Approximate values: calculated results with some random noise added.

[approximate DFT-HSE06] The relative energy for Ga-site substitution in the fourth GaAs atomic layer (main interface site = 0) for interfacial B occupying Al or Ga lattice sites in the AlAs/GaAs(001) heterostructure (sheet concentration of 1.56×10¹⁴ atoms/cm²) is 0.04 eV.
The approximate DFT-HSE06 (0/+2) thermodynamic transition level above the valence band edge for a Zn-on-Sn substitution adjacent to a Zn-on-Sn substitution in rutile SnO2 (remark: the host may rearrange around Zn_Sn–Zn_Sn(+2); the host may rearrange around Zn_Sn–Zn_Sn(0)) is about -0.1 eV.
For reference, the approximate r2SCAN+rVV10 with HSE06 band edges band offset CBM(TiNBr) − CBM(ZnPS3) for 1L-TiNBr/1L-ZnPS3 is -2.58 eV.
Entry for B_Si at the a-Ti0.50Si0.50/Si contact (sample 14, plane 1, site 3, neighbours: 4 Ti, 2 Si): approximate r2SCAN (Ansatz, unrelaxed, k points: 2) ΔE_seg (bulk reference) = about -0.1 eV.
[approximate DFT-HSE06] The segregation energy E_seg from the In0.5Al0.5P interior for an interfacial Si impurity occupying the Al, Ga or In site in the In0.5Al0.5P-on-In0.5Ga0.5P(001) heterostructure (sheet concentration of 1.55×10¹⁴ atoms/cm²) is -0.10 eV.
